Surrogate-model predictions

According to ML-HSE06, an I(O)-Se(O) pair in zircon-type ZrSiO4 has a binding energy Eb (neutral pair from neutral constituents, energy cost of separating the pair) of 0.51 eV.
At the ML-estimated HSE06 level, Al on Zr's site next to interstitial Co in monoclinic ZrO2 (space group P21/c) shows a binding energy Eb (neutral pair from neutral constituents, energy cost of separating the pair) of 3.92 eV.
According to ML-HSE06, a C(O)-Fe(In) pair in cubic indium sesquioxide has a binding energy Eb (C(O) (q = +6) + Fe(In) (q = 0) -> (C(O)–Fe(In)) (q = +6), energy cost of separating the pair) of 0.97 eV.
At the ML-estimated HSE06 level, a Zr(Ga)-V(As) pair in zinc blende gallium monoarsenide (space group F-43m, cubic) shows a binding energy Eb (n-type limit, EF = Ec, energy cost of separating the pair) of 1.15 eV.